# Values estimated by a neural network for known or invented materials (not first-principles results)

According to ML-DFT (r2SCAN), Al₃AsGa₃O₁₄V (R3m) has a static relative permittivity of 11.
At the ML-r2SCAN and PBEsol+U level, olivine-type GeMn₂Se₄ shows a static relative permittivity of 15.